Machine-learning estimates, not calculations

[ML-HSE] Ga1 P1, sulfur–silver complex (S(P)–Ag(Ga)): binding energy Eb (positive if bound) for Ag(Ga)^-2 + S(P)^+1 -> (Ag(Ga)-S(P))^-1 = 1.16 eV
[ML-r²SCAN] Hf1 O4 Zr1 (No. 7), interstitial phosphorus diffusion, ordered ferroelectric, q = +1: migration barrier = 1.1 eV
[ML-r²SCAN] In2 O3 (No. 206), vacancy-mediated strontium diffusion on the indium sublattice, bixbyite, q = -4: migration barrier = 2.25 eV
[ML-estimated HSE] cassiterite (SnO2), oxygen–iron complex (O(Sn)–Fe(Sn)): binding energy Eb (positive if bound) for Fe(Sn)^+1 + O(Sn)^+2 -> (Fe(Sn)-O(Sn))^+3 = 0.05 eV
[surrogate HSE] alpha-Al2O3 (R-3c), La on Al's site next to interstitial F (remark: shallow levels aren't counted): transition level ε(+2/+1) measured from the VBM = 0.35 eV
[estimated HSE] sinoite (Si2N2O), zirconium–lutetium complex (Zr(Si)–Lu(Si)) (remark: shallow levels aren't counted): transition level ε(0/-1) measured from the VBM = 1.56 eV
[ML-predicted HSE] beta-Ga2O3, gallium–tin complex (Ga(i)–Sn(Ga)) (remark: shallow levels aren't counted): transition level ε(+4/+2) measured from the VBM = 3.1 eV
[ML-estimated HSE] ceria (CeO2) (No. 225), fluorine–cadmium complex (F(O)–Cd(Ce)) (remark: shallow levels aren't counted): transition level ε(0/-1) measured from the VBM = 0.83 eV
[surrogate r²SCAN] Hf1 O2 (No. 29), vacancy-mediated phosphorus diffusion on the oxygen sublattice, polar orthorhombic, q = +3: migration barrier = 1.66 eV
[ML-r²SCAN] Cu2 O1 (No. 224), interstitial silicon diffusion, cuprite, q = -2: migration barrier = 0.62 eV
[ML-r²SCAN] O2 Si1 (No. 154), interstitial gallium diffusion, α-quartz, q = +1: migration barrier = 0.24 eV
[ML-HSE] Ga1 In1 O4 Zn1 (No. 10), yttrium–yttrium complex (Y(Ga)–Y(Ga)), an ordered alloy: binding energy Eb (positive if bound) for neutral defects = 0 eV
[ML-estimated HSE] 2H-WS2, selenium–scandium complex (Se(S)–Sc(W)): binding energy Eb (positive if bound) for Sc(W)^-1 + Se(S)^0 -> (Sc(W)-Se(S))^-1 = 0.01 eV
[ML-r²SCAN] B1 N1 (No. 194), interstitial cobalt diffusion, hexagonal, q = 0: migration barrier = 0.14 eV
[ML-HSE] diamond cubic Si (Fd-3m), P on Si's site next to interstitial Si: binding energy Eb (positive if bound) for P(Si)^+1 + Si(i)^+2 -> (P(Si)-Si(i))^+3 = -0.72 eV
[estimated HSE] β-Si3N4, magnesium–gallium complex (Mg(Si)–Ga(Si)): binding energy Eb (positive if bound) for Ga(Si)^-1 + Mg(Si)^0 -> (Ga(Si)-Mg(Si))^-1 = 0.39 eV
[ML-predicted HSE] cubic BAs (F-43m), Lu on B's site next to interstitial Ni: binding energy Eb (positive if bound) for Lu(B)^0 + Ni(i)^0 -> (Lu(B)-Ni(i))^0 = 0.16 eV
[ML-estimated HSE] Ga1 N1, manganese–copper complex (Mn(i)–Cu(i)): binding energy Eb (positive if bound) for Cu(i)^+2 + Mn(i)^+2 -> (Cu(i)-Mn(i))^+4 = -0.99 eV
[ML-estimated HSE] As1 Ga1, iron–arsenic complex (Fe(i)–As(Ga)): binding energy Eb (positive if bound) for n-type limit, EF = Ec = 0.52 eV
[surrogate r²SCAN] W (Im-3m), B migration by the vacancy mechanism, bcc, on W's site, paired with a vacancy of W: migration barrier = 1.93 eV
[estimated r²SCAN] ZrO2 (P42/nmc), Pd migration by the interstitial mechanism, tetragonal, charge +2: migration barrier = 2.19 eV
[estimated HSE] O3 Y2 (No. 206), interstitial nickel diffusion, bixbyite, q = +1: migration barrier = 0.97 eV
[ML-HSE] A-La2O3, oxygen–carbon complex (O(i)–C(O)): binding energy Eb (positive if bound) for EF = Ev + Eg/2 = 3.35 eV
[ML-predicted HSE] 4H-SiC (No. 186), chromium–gallium complex (Cr(i)–Ga(Si)) (remark: shallow levels aren't counted): transition level ε(+1/0) measured from the VBM = 1.6 eV